Task: estimate the ML model of the study of a defect (r2SCAN, against HSE06's band edges) result for P on Te's site in TeSO4 in Cc (remark: further charges may be stable).
Answer: defect formation energy at mid-gap under the most favorable growth conditions 2.33 eV